Approximate values from a learned model for known or invented materials (not first-principles results):

At the ML-DFT (r2SCAN) level, Pd4In14Y3Sr3Ba4 [C2/m, #12] shows an interband ε2 (1.5 eV) of 26.0.